Machine-learning estimates, not calculations

Task: estimate the ML-r2SCAN+rVV10 result for P6/mmm MgB2(10-11) on Pm-3m YAg(110).
Answer: interfacial work of separation 2.39 J/m^2

Q: What does ML-r2SCAN+rVV10 give for VNi3(101) on top of NdNbO4(010) (remark: this method failed a lab check: work of separation)?
A: The interfacial work of separation is 2.07 J/m^2.

Task: estimate the ML-r2SCAN+rVV10 result for InF3(10-14) on top of K2S3(100).
Answer: interfacial work of separation 1.34 J/m^2

Task: estimate the ML-r2SCAN+rVV10 result for NiSi2(110) on top of Nb3B4(001).
Answer: interfacial work of separation 3.76 J/m^2